Estimates, from a fitted model

HgSe₀.₄₈S₀.₅₂ has an ML-estimated coefficient of thermal conductivity of approximately 1.65 W/(m K).
SrH₂O₂ has an ML-estimated coefficient of thermal conductivity of approximately 19.9 W/(m K).
Bi₂NiZr₄ has an ML-estimated coefficient of thermal conductivity of approximately 4.63 W/(m K).
Co₀.₂₅Ni₀.₇₅P₃ has an ML-estimated coefficient of thermal conductivity of approximately 8.5 W/(m K).